Machine-learning estimates, not calculations

ML-HSE06 gives a single P atom replacing O adjacent to Sn at a site normally held by Ga in beta-Ga2O3 in C2/m a complex binding energy for total charge +6 of -1.65 eV.

estimated HSE06 predicts that the Nb_Sn-Se_O pair in rutile SnO2 has a neutral complex dissociation energy of 0.07 eV.

ML-predicted HSE06 gives a nearest-neighbor pair of an Y_Al substitution and Fe in place of one Al atom in α-Al2O3 (remark: shallow levels aren't counted) a ε(0/-1) referenced to the valence band edge of 4.2 eV.

ML-predicted HSE06 gives Te on Ge's site next to interstitial Cr in diamond-cubic Ge a binding energy of the complex formed via Te_Ge(+2) + Cr_i(0) → Te_Ge–Cr_i(+2) of 0.35 eV.